Estimates, from a fitted model

# ML-estimated Debye temperature θ_D [K]; ML-estimated atomic volume [Å³/atom]; ML-estimated T_m [K]
BaAs2Rh0.75Au1.11: 210 22.4 1359
Zr2Ni0.87Fe0.13 [I4/mcm]: 230 18.55 1338
Ca2As2Fe0.6Co2.4O2: 300 14.95 1475
Ca2MnZn2Sb2O2: 240 18.53 1390
Sc2Pt2Au: 240 17.54 1918
BaSi3Ir3: 300 18.08 1964
LaCu0.36Ag0.04Te2: 210 30.1 1514
Pb1.87Bi0.13Pd: 160 23.3 767
LaSrNiS4: 290 21.9 1539
NdAu2As2: 200 20.7 1396
Al6Ge: 380 17.00 810
TaReB: 430 12.36 2939
YZrGe2: 370 20.5 2022
NdNi3Ru4Se12: 280 18.24 1324
Pb1.67Bi0.33Pd: 150 23.5 781
Pb0.2Sn0.8Se0.3Te0.7: 190 30.8 1033